Estimated by a model fitted to DFT

{"formula": "cubic Ir(111) covered by rhombohedral Bi(01-12)", "xc": "estimated r2SCAN+rVV10", "work of separation per unit area [J m-2]": 2.6}
{"formula": "P63/mmc Zr(10-10) on Pca21 ZrO2(100)", "xc": "estimated r2SCAN+rVV10", "remark": "this method failed a lab check: work of separation", "work of separation per unit area [J m-2]": 2.5}
{"formula": "stannite-type Ag2ZnSnS4(110) covered by monoclinic AlNbO4(001)", "xc": "estimated r2SCAN+rVV10", "work of separation per unit area [J m-2]": 0.46}
{"formula": "cubic LuRh2(111) covered by tetragonal MoB(001)", "xc": "estimated r2SCAN+rVV10", "work of separation per unit area [J m-2]": 4.77}